Surrogate-model predictions

α-quartz SiO2, gallium substitutional on silicon next to a lutetium substitutional on silicon by ML-estimated DFT-HSE06 -> binding energy (positive if they attract) (Ga_Si(0) + Lu_Si(+1) → Ga_Si–Lu_Si(+1)) 1.13 eV
bixbyite In2O3 in Ia-3, No. 206, aluminum substitutional on indium next to a tantalum substitutional on indium by surrogate DFT-HSE06 -> binding energy (positive if they attract) (Al_In(0) + Ta_In(+2) → Al_In–Ta_In(+2)) 0.11 eV
wurtzite GaN in P63mc, interstitial F next to interstitial O by ML-estimated DFT-HSE06 (remark: shallow levels aren't counted) -> transition level above valence band (+1/0) 0.78 eV
4H-SiC, vacancy-mediated hydrogen diffusion on the silicon sublattice, q = -2 by ML-predicted DFT-r2SCAN -> migration barrier 4.53 eV
wurtzite AlN in P6_3mc, No. 186, hafnium substitutional on aluminum next to a chlorine interstitial by estimated DFT-HSE06 -> binding energy (positive if they attract) (Fermi level at mid-gap) 0.47 eV
sapphire (Al2O3), fluorine substitutional on oxygen next to a cobalt interstitial by surrogate DFT-HSE06 -> binding energy (positive if they attract) (F_O(+1) + Co_i(+3) → F_O–Co_i(+4)) -1.12 eV
HfO2 in Pca2_1, No. 29, carbon substitutional on oxygen next to a copper substitutional on hafnium by estimated DFT-HSE06 -> binding energy (positive if they attract) (C_O(+6) + Cu_Hf(-3) → C_O–Cu_Hf(+3)) 4.88 eV
zinc-blende InP in F-43m, No. 216, niobium substitutional on indium next to a sulfur substitutional on phosphorus by estimated DFT-HSE06 -> binding energy (positive if they attract) (Fermi level at the conduction band's bottom) 0.35 eV
β-Ga2O3, hafnium substitutional on gallium next to a cobalt interstitial by estimated DFT-HSE06 (remark: shallow levels aren't counted) -> transition level above valence band (+3/+2) 2.09 eV
cubic Y2O3 in Ia-3, Ca on Y's site next to interstitial vanadium (V, which isn't a vacancy) by ML-DFT-HSE06 -> binding energy (positive if they attract) (Ca_Y(-1) + vanadium_i(+2) → Ca_Y–vanadium_i(+1)) 0.89 eV
zinc-blende GaAs in F-43m, Sr on Ga's site next to interstitial Ga by ML-predicted DFT-HSE06 -> binding energy (positive if they attract) (Sr_Ga(-1) + Ga_i(+1) → Sr_Ga–Ga_i(0)) 0.64 eV
h-BN, aluminum substitutional on boron next to an iron interstitial by estimated DFT-HSE06 -> binding energy (positive if they attract) (Al_B(0) + Fe_i(+1) → Al_B–Fe_i(+1)) 0.55 eV